orthorhombic MnW2O6 (space group Pmn2_1) | ML-r²SCAN+U | magnetisation: 0.006 T
orthorhombic RhAu4Al (space group Amm2) | ML-r²SCAN | elastic constant (C66): 37.0 GPa
triclinic PaInBiBr6 (space group P1) | ML-r²SCAN+rVV10 | electron density of states mass: 6.5 m_e
monoclinic Ir4Fe2Au3 (space group C2/m) | ML-r²SCAN | resistivity times mean free path along worst axis: 26.9 ×10⁻¹⁶ Ω m²